Machine-learning estimates for materials that may not exist (not simulated directly):

compound	symmetry	theory	predicted band gap Eg [eV]
K2NpSe3	C2/m	ML-G0W0 with spin-orbit coupling	2.36
KY5CdCu6S12	P-1	ML-HSE	2.42